Task: estimate the ML-r2SCAN meta-GGA result for Ag2F7InNi weberite.
Answer: me* 0.50 m_0

Task: estimate the ML-r2SCAN meta-GGA result for PbMnIrO6 (lead manganese iridium oxide) (P312, no. 149).
Answer: me* 2.34 m_0

Task: estimate the ML-HSE06 with spin-orbit coupling where it matters, over all directions result for Ba8HfZr7O24 (barium hafnium zirconium oxide) (R3, no. 146).
Answer: me* 0.78 m_0

Q: What does ML-r2SCAN meta-GGA give for AgCCsO3 (P-1, no. 2)?
A: The me* is 1.00 m_0.

Task: estimate the ML-r2SCAN+rVV10 result for Fr2CaHgCl6 (francium calcium mercury chloride) (Fm-3m, no. 225).
Answer: me* 0.46 m_0

Task: estimate the ML-r2SCAN+rVV10 result for K18Hg3Bi2P6 (potassium mercury bismuth phosphide) (C2/m, no. 12).
Answer: me* 0.34 m_0

Task: estimate the ML-r2SCAN meta-GGA result for I2O10Pb4Si2W (P-1, no. 2).
Answer: me* 1.47 m_0

Q: What does ML-r2SCAN+rVV10 give for Ca2Cs2S14Sc6U (C2/m, no. 12)?
A: The me* is 4.7 m_0.